Be4CaS5 (space group C2/m), 300 K by ML-DFT (r2SCAN) => kL (no isotope scattering) 8.1 W/mK